Properties predicted by machine learning for known or invented materials (not simulated directly).

Calculations on BiCu₄Al₇O₁₆ (space group P2/m, no. 10) with ML-r2SCANh yield a static dielectric constant of 14.4.
Calculations on H₂₄C₁₄N₁₂O₁₇ (space group P2/m, no. 10) with ML-r2SCAN and r2SCAN+rVV10 yield a static dielectric constant of 4.85.
Calculations on BaHf₂ZnO₆ (space group Pmn2₁, no. 31) with ML-HSEsol yield a static dielectric constant of 35.5.
Calculations on Tl2MoF5 (space group Pnma) with ML-r2SCAN+U and HSE06 yield a static dielectric constant of 16.9.
With ML-r2SCAN, we obtain for Fr₃(TeO₃)I (space group P3, no. 143) a static dielectric constant of 6.8.
With ML-HSE06, we obtain for Pb₃WS₆ (space group R3, no. 146) a static dielectric constant of 38.7.
With ML-r2SCAN+U and HSE06, we obtain for NiSn₂F₆ (space group Pa-3, no. 205) a static dielectric constant of 11.4.
Calculations on Na₇MgSc₂Pa₇O₂₅ (space group R-3c, no. 167) with ML-r2SCANh yield a static dielectric constant of 17.8.
With ML-r2SCAN, we obtain for SnAs2O7 (space group C2/c) a static dielectric constant of 7.6.
Calculations on CuPO₄ (space group C2/m, no. 12) with ML-r2SCAN and r2SCAN+rVV10 yield a static dielectric constant of 11.8.
Calculations on NiIr(CN)₆ (space group Fm-3m, no. 225) with ML-r2SCAN and HSE06 yield a static dielectric constant of 3.62.
Calculations on SrAu2SiSe4 (space group I222) with ML-r2SCAN and r2SCAN+rVV10 yield a static dielectric constant of 14.2.
With ML-r2SCAN, we obtain for MgFe2Ag6Ge3S12 (space group I-4) a static dielectric constant of 9.5.
Calculations on C₂H₄O₂SeS (space group Pc, no. 7) with ML-r2SCAN yield a static dielectric constant of 4.63.
With ML-r2SCAN, we obtain for CaSc2S4 (space group Pnma) a static dielectric constant of 18.2.
Calculations on Nb₄O₉(O₂) (space group P1, no. 1) with ML-r2SCAN yield a static dielectric constant of 38.8.
Calculations on Ti₂GeB₂PS₈ (space group P2₁, no. 4) with ML-r2SCAN+U and HSE06 yield a static dielectric constant of 9.4.
Calculations on LaTiNbO₆ (space group C2, no. 5) with ML-r2SCAN yield a static dielectric constant of 29.0.
Calculations on Pt₂TeO₆ (space group P31m, no. 157) with ML-r2SCAN+U and HSE06 yield a static dielectric constant of 12.7.
With ML-r2SCAN, we obtain for C₁₇H₁₄N₂O (space group P-1, no. 2) a static dielectric constant of 4.04.
Calculations on cobalt(II) fluoride (space group C2/c, no. 15) with ML-r2SCAN yield a static dielectric constant of 6.51.
Calculations on K₇TaO₆ (space group R3, no. 146) with ML-r2SCANh yield a static dielectric constant of 7.8.
Calculations on ZnSi(BO₃)₂ (space group P-6, no. 174) with ML-r2SCANh yield a static dielectric constant of 7.1.
With ML-r2SCAN, we obtain for C₈H₉Cl₂NO₄ (space group P-1, no. 2) a static dielectric constant of 4.33.